Estimates from a network trained on simulations for materials that may not exist (not first-principles results).

When TaCsTeS₆ (space group P2₁/c) is calculated with ML-HSE06 hybrid DFT, the estimated least direct gap with spin-orbit coupling is 2.10 eV. When AlH2PO3 (space group Pna21) is calculated with ML-r2SCAN meta-GGA, the estimated least direct gap with spin-orbit coupling is 6.66 eV. We ran ML-r2SCAN+rVV10 on BaBi2S4 (space group R-3m) and found that its estimated least direct gap with spin-orbit coupling is 0.74 eV. When C₁₄H₁₄Co₂N₂O₁₂Pt (space group P1̄) is calculated with ML-r2SCAN+rVV10, the estimated least direct gap with spin-orbit coupling is 1.56 eV. When WGaN₃ (space group R3c) is calculated with ML-r2SCAN meta-GGA, the estimated least direct gap with spin-orbit coupling is 1.67 eV. When La₅Te₅H₃F₂ (space group P6̄m2) is calculated with ML-r2SCAN meta-GGA, the estimated least direct gap with spin-orbit coupling is 1.50 eV. We ran ML-HSE06 hybrid DFT on KAlH2 (space group Cmcm) and found that its estimated least direct gap with spin-orbit coupling is 1.52 eV. We ran ML-HSE06 hybrid DFT on Ta₃YO₉ (space group Pnma) and found that its estimated least direct gap with spin-orbit coupling is 4.39 eV. When Y2Te3 (space group C2/m) is calculated with ML-r2SCAN+rVV10, the estimated least direct gap with spin-orbit coupling is 1.22 eV. We ran ML-r2SCAN meta-GGA on NpLi₂InO₈ (space group P1̄) and found that its estimated least direct gap with spin-orbit coupling is 0.84 eV. We ran ML-r2SCAN+rVV10 on ordered NaI₀.₅Br₀.₅ (space group P3m1) and found that its estimated least direct gap with spin-orbit coupling is 3.73 eV. When Cs₃SiTe₃ (space group C2/m) is calculated with ML-GW (G0W0 from r2SCAN), the estimated least direct gap with spin-orbit coupling is 3.33 eV. We ran ML-GW (G0W0 from r2SCAN) on InCd₂CuSe₄ (space group I4̄2m) and found that its estimated least direct gap with spin-orbit coupling is 0.63 eV. We ran ML-HSE06 hybrid DFT on CaNa₆Br₈ (space group R32) and found that its estimated least direct gap with spin-orbit coupling is 5.44 eV. We ran ML-r2SCAN meta-GGA on PaAg₃S₄ (space group P2/c) and found that its estimated least direct gap with spin-orbit coupling is 0.89 eV. When K-dawsonite (KAl(CO₃)(OH)₂) is calculated with ML-r2SCAN meta-GGA, the estimated least direct gap with spin-orbit coupling is 5.90 eV. When AlMgLuO₄ (space group Pnma) is calculated with ML-r2SCAN meta-GGA, the estimated least direct gap with spin-orbit coupling is 4.93 eV. We ran ML-r2SCAN+rVV10 on CsNa2TlBr4 (space group P2/m) and found that its estimated least direct gap with spin-orbit coupling is 3.65 eV. When AuSrTeF (space group Cmme) is calculated with ML-HSE06 hybrid DFT, the estimated least direct gap with spin-orbit coupling is 1.55 eV. When S₂Cl₂O₁₁ (space group Pna2₁) is calculated with ML-r2SCAN+rVV10, the estimated least direct gap with spin-orbit coupling is 4.70 eV. We ran ML-r2SCAN+rVV10 on LiInCl₃ (space group R3̄) and found that its estimated least direct gap with spin-orbit coupling is 3.32 eV. We ran ML-r2SCAN+rVV10 on HgBiKI₆ (space group P312) and found that its estimated least direct gap with spin-orbit coupling is 1.80 eV. When Ba₂SiTe₅ (space group Cm) is calculated with ML-r2SCAN+rVV10, the estimated least direct gap with spin-orbit coupling is 0.60 eV. When ErTa3O9 (space group P21/m) is calculated with ML-HSE06 hybrid DFT (remark: 4f levels left out), the estimated least direct gap with spin-orbit coupling is 4.98 eV.